Machine-learning estimates, not calculations

Pm-3m MgAu(111) on P63/mmc Re(0001)
functional: ML-estimated r2SCAN+rVV10
ideal work of separation (W_sep): 2.76 J/m2

GeSe(001) [Pnma] covered by TbMg(110) [Pm-3m]
functional: ML-estimated r2SCAN+rVV10
remark: this method failed a lab check: work of separation
ideal work of separation (W_sep): 1.96 J/m2

RhSi(110) [P213] covered by Tc(0001) [P63/mmc]
functional: ML-estimated r2SCAN+rVV10
ideal work of separation (W_sep): 3.96 J/m2

R-3m Ba2PCl(01-12) on P-3m1 La2O3(01-11)
functional: ML-estimated r2SCAN+rVV10
ideal work of separation (W_sep): 0.33 J/m2

BeTe(110) [F-43m] covered by Ni3Si(110) [Pm-3m]
functional: ML-estimated r2SCAN+rVV10
remark: this method failed a lab check: work of separation
ideal work of separation (W_sep): 2.07 J/m2

Ta(100) [Im-3m] covered by SiTe2(10-10) [P-3m1]
functional: ML-estimated r2SCAN+rVV10
ideal work of separation (W_sep): 3.5 J/m2

Ho2O2Se(0001) [P-3m1] covered by Bi2Ir2O7(111) [Fd-3m]
functional: ML-estimated r2SCAN+rVV10
remark: this method failed a lab check: work of separation
ideal work of separation (W_sep): 2.12 J/m2

P4/mmm CoPt(101) on F-43m InSb(111)A
functional: ML-estimated r2SCAN+rVV10
remark: this method failed a lab check: work of separation
ideal work of separation (W_sep): 2.18 J/m2

Li(110) on SrMoO4(001) (scheelite structure)
functional: ML-estimated r2SCAN+rVV10
remark: this method failed a lab check: a work of adhesion's change between two substrates
separation work: 1.23 J/m2

ZrH2(101) [I4/mmm] covered by BaNb7O9(001) [P4/mmm]
functional: ML-estimated r2SCAN+rVV10
ideal work of separation (W_sep): 1.26 J/m2

Fm-3m ThGe(100) on F-43m InP(110)
functional: ML-estimated r2SCAN+rVV10
remark: this method failed a lab check: work of separation
ideal work of separation (W_sep): 1.15 J/m2

SrCl2(110) [Fm-3m] covered by CoSi(110) [P213]
functional: ML-estimated r2SCAN+rVV10
remark: this method failed a lab check: work of separation
ideal work of separation (W_sep): 0.37 J/m2

DyNiSb(110) [F-43m] covered by PrMg2(110) [Fd-3m]
functional: ML-estimated r2SCAN+rVV10
remark: this method failed a lab check: work of separation
ideal work of separation (W_sep): 2.13 J/m2

CsPbBr3(110) [Pm-3m] covered by C(100) [Fd-3m]
functional: ML-estimated r2SCAN+rVV10
ideal work of separation (W_sep): 0.65 J/m2

InP(110) [F-43m] covered by NaMgF3(010) [Pnma]
functional: ML-estimated r2SCAN+rVV10
ideal work of separation (W_sep): 0.33 J/m2

NbIr3(111) [Pm-3m] covered by TiSi2(010) [Fddd]
functional: ML-estimated r2SCAN+rVV10
ideal work of separation (W_sep): 4.5 J/m2

MoTe2(0001) [P63/mmc] covered by Ti3O(10-10) [P-31c]
functional: ML-estimated r2SCAN+rVV10
remark: this method failed a lab check: work of separation
ideal work of separation (W_sep): 1.27 J/m2

CsICl2(01-12) [R-3m] covered by Cs2PtC2(11-20) [P-3m1]
functional: ML-estimated r2SCAN+rVV10
ideal work of separation (W_sep): 0.41 J/m2

Ce(111) on TiSi2(111) (C49 structure)
functional: ML-estimated r2SCAN+rVV10
remark: this method has passed no lab check, and failed one on pairs that react
separation work: 2.9 J/m2

Fd-3m ZrW2(110) on Im-3m Mo(110)
functional: ML-estimated r2SCAN+rVV10
ideal work of separation (W_sep): 5.17 J/m2

I4/mmm Ba2PbO4(001) on C2/m MnPS3(001)
functional: ML-estimated r2SCAN+rVV10
ideal work of separation (W_sep): 0.38 J/m2

ScCl3(0001) [R-3] covered by Pt3Si(110) [C2/m]
functional: ML-estimated r2SCAN+rVV10
remark: this method failed a lab check: work of separation
ideal work of separation (W_sep): 0.34 J/m2

Pnma MoGe2(001) on P-3m1 CaCd2Sb2(0001)
functional: ML-estimated r2SCAN+rVV10
remark: this method failed a lab check: work of separation
ideal work of separation (W_sep): 1.56 J/m2

ZrRu(110) [Pm-3m] covered by Ta2Ni(211) [I4/mcm]
functional: ML-estimated r2SCAN+rVV10
ideal work of separation (W_sep): 4.55 J/m2

ZnSe(110) [F-43m] covered by Mo2B(001) [I4/mcm]
functional: ML-estimated r2SCAN+rVV10
remark: this method failed a lab check: work of separation
ideal work of separation (W_sep): 2.28 J/m2

YPt2(110) [Fd-3m] covered by PaAs2(001) [P4/nmm]
functional: ML-estimated r2SCAN+rVV10
ideal work of separation (W_sep): 2.36 J/m2

Rh(001) on top of SrO(110) (rock salt structure)
functional: ML-estimated r2SCAN+rVV10
remark: this method failed a lab check: a work of adhesion's change between two substrates
separation work: 1.72 J/m2

C2/m Pt3Si(10-1) on I4/mmm Pa(101)
functional: ML-estimated r2SCAN+rVV10
ideal work of separation (W_sep): 5 J/m2

Pt(100) [Fm-3m] covered by CoSi(100) [P213]
functional: ML-estimated r2SCAN+rVV10
ideal work of separation (W_sep): 4.31 J/m2

HfMo2(111) [Fd-3m] covered by ZrW2(111) [Fd-3m]
functional: ML-estimated r2SCAN+rVV10
ideal work of separation (W_sep): 7.07 J/m2

Pmmn Cu3Sn(100) on C2/m SrBi2O4(100)
functional: ML-estimated r2SCAN+rVV10
remark: this method failed a lab check: work of separation
ideal work of separation (W_sep): 0.41 J/m2

BaTe2(100) [I4/mcm] covered by Ti2N(110) [P42/mnm]
functional: ML-estimated r2SCAN+rVV10
remark: this method failed a lab check: work of separation
ideal work of separation (W_sep): 2.61 J/m2